monoclinic ErNa3O12Te2Ti2 in P21/c, no. 14 by ML-HSE -> refractive index anisotropy (Δn) 0.074
rhombohedral O7PY3 in R3, no. 146 by ML-HSE -> refractive index anisotropy (Δn) 0.016
IrBiP in P21/c by ML-r²SCAN -> refractive index anisotropy (Δn) 0.633
trigonal rubidium hexafluorohafnate in P-3m1, no. 164 by ML-HSE -> refractive index anisotropy (Δn) 0.019
rhombohedral GeSe2Sr in R-3m, no. 166 by ML-r2SCAN, of the electrons alone, at long wavelengths -> refractive index anisotropy (Δn) 0.342
Dy2W4O15 in P2 by ML-HSE06, on the structure from r2SCAN+U+rVV10, of the electrons alone, at long wavelengths -> refractive index anisotropy (Δn) 0.056
monoclinic Gd2H2O12Se2Zn in P21/c, no. 14 by ML-r2SCAN and HSE06 -> refractive index anisotropy (Δn) 0.034
rhombohedral AlAs3H6O6 in R3, no. 146 by ML-HSE -> refractive index anisotropy (Δn) 0.043
monoclinic Bi3LaS6 in P21/m, no. 11 by ML-r2SCAN, of the electrons alone, at long wavelengths -> refractive index anisotropy (Δn) 0.219
AgSn2Br5 in C2/c by ML-r2SCAN and r2SCAN+rVV10 -> refractive index anisotropy (Δn) 0.205
orthorhombic BaCaS3Zn in Cmcm, no. 63 by ML-r²SCAN -> refractive index anisotropy (Δn) 0.059
AmB3O6 in C2/c by ML-HSE06, on the structure from r2SCAN, of the electrons alone, at long wavelengths -> refractive index anisotropy (Δn) 0.075
rhombohedral LiS2Sm in R-3m, no. 166 by ML-HSEsol, of the electrons alone, at long wavelengths -> refractive index anisotropy (Δn) 0.211
tetragonal AgAlCd2Te4 in I-42m, no. 121 by ML-r2SCAN and r2SCAN+rVV10 -> refractive index anisotropy (Δn) 0.014
triclinic Mn3O9RaZr2 in P-1, no. 2 by ML-HSE -> refractive index anisotropy (Δn) 0.253
H34C27N4O4 in P-3c1 by ML-HSE -> refractive index anisotropy (Δn) 0.137
triclinic CoFO4Se in P-1, no. 2 by ML-HSE -> refractive index anisotropy (Δn) 0.168
SrBe7Cl2F14 in Imm2 by ML-HSE -> refractive index anisotropy (Δn) 0.018
triclinic Be3Cu3In3La12Se23Sn2 in P-1, no. 2 by ML-HSE -> refractive index anisotropy (Δn) 0.091
triclinic CoH16Hf10O10 in P-1, no. 2 by ML-HSE -> refractive index anisotropy (Δn) 0.243
C17H12N2O in P-1 by ML-HSE -> refractive index anisotropy (Δn) 0.453
orthorhombic FISn in P212121, no. 19 by ML-r2SCAN, of the electrons alone, at long wavelengths -> refractive index anisotropy (Δn) 0.233
orthorhombic DyFeNa3O21Sb3W3 in Imma, no. 74 by ML-r²SCAN -> refractive index anisotropy (Δn) 0.072
monoclinic As2CoMgO7 in C2, no. 5 by ML-HSE -> refractive index anisotropy (Δn) 0.034